ML-HSE06 gives Ra7Ca25O32 (space group P-6m2) a predicted bandgap of 4.07 eV.
ML-r2SCAN+rVV10 predicts that a-Ge20Se46S34 (at.%) (remark: a learned potential made the glass) has an E of 11.9 GPa.
ML-r2SCAN with HSE06 band edges gives the point defect Ni_Mg in Mg2HgS3 (space group Fdd2) (growth conditions giving the lowest defect formation energy) (remark: further charges may be stable) a formation energy ΔE_f with the Fermi level at the center of the bandgap of 0.49 eV.
ML-r2SCAN gives amorphous SiO2/HfO2 with a dipole layer of Po oxide (10.9×10¹⁴ cations/cm²) (remark: a learned potential made the glass; this method failed a lab check; the HfO2 is largely crystalline) a Vth change of -0.844 V.
ML-r2SCAN+rVV10 predicts that P63/mmc Ru(0001) on P213 CoSi(100) (remark: this method failed a lab check) has a work of interfacial separation of 4.52 J/m^2.
ML-r2SCAN predicts that Tl2Se3 (space group Cc) has a K_0 of 17.4 GPa.
ML-r2SCAN predicts that HfMg2Mn2Al6Ga12 (space group Cmmm) has an elastic shear modulus of 41.9 GPa.
ML-HSE06 gives Nb on Ti's site in HfTiO4 (space group I41/a) (remark: further charges may be stable) a donor level (+1/0) above E_v of 3.94 eV.
an ML model of a dielectric-dependent hybrid+SOC gives the PbZr0.75Ti0.25O3/SrZr0.25Hf0.75O3 heterojunction on a (001) KTa0.25Nb0.75O3 substrate (remark: this method failed a lab check) a valence band step from the second layer to the first layer of 1.37 eV.
ML-r2SCAN+rVV10 predicts that a (01-12) slab of Li4RaP2 (space group R-3m) has an ionization energy of 3.04 eV.
ML-r2SCAN+rVV10 gives amorphous N60Nb40 oxynitride with 48% N (remark: a learned potential made the glass) a formation energy relative to the pure elements of -1.39 eV per atom.
ML-HSE06+SOC predicts that GaAs0.75P0.25/Al0.9375Ga0.0625As on GaP(001) (remark: this method failed a lab check) has a conduction band step from the first layer to the second layer of -0.49 eV.